Calculated results with some random noise added

- monoclinic HfO2 (P21/c), O vacancy with C occupying one O site as its nearest neighbour: approximate HSE06 (remark: C_O–v_O(+8) may not be converged; C_O–v_O(+6) may not be converged) ε(+8/+6) above the valence band maximum 1.01 eV
- 4H-SiC, Be on Si's site next to interstitial O: approximate HSE06 (remark: Be_Si–O_i can rearrange into a lower defect) fixed-charge binding energy (q = 0) 2.76 eV
- β-Ga2O3, Mg at a Ga site next to S replacing an O atom: approximate HSE06 pair binding energy (Mg_Ga(-1) + S_O(+2) → Mg_Ga–S_O(+1)) 1.09 eV
- silicon, Ge_Si–V_Si complex carrying total charge 0: approximate HSE06 migration energy (in all three dimensions) 0.87 eV